GaSb/In0.125Al0.125Ga0.75Sb heterostructure, coherently strained to (110)-oriented InP
functional: ML-HSE06 + SOC
remark: this method failed a lab check
E_v(GaSb) - E_v(In0.125Al0.125Ga0.75Sb): 0.00 eV